Learned estimates of DFT results for materials that may not exist

According to ML-r²SCAN, TaNb2Co5 in I4/mmm has a R(450 nm) of 54.5 %.

According to ML-r²SCAN, Zr4Sc6Ag5Mo3Rh in Immm has a R(450 nm) of 52.1 %.

According to ML-r²SCAN, the Ba-Ga-Nb compound Ba5Ga4Nb in P4/mmm has a R(450 nm) of 53.6 %.

According to ML-r2SCAN+rVV10, La2AsTe in I41/amd has a R(450 nm) of 29.4 %.

At the ML-r²SCAN level, the Na-Cu-Zn compound NaCu4Zn in F-43m shows a R(450 nm) of 61.3 %.

According to ML-r²SCAN, Mg3FeCu2Ag2 in Pmmm has a R(450 nm) of 66.6 %.

At the ML-r²SCAN level, the Zr-W-Rh-In compound ZrW2Rh2In3 in Amm2 shows a R(450 nm) of 53.8 %.

According to ML-r²SCAN, vanadium rhodium selenide (V2RhSe6) in C2/m has a R(450 nm) of 42.2 %.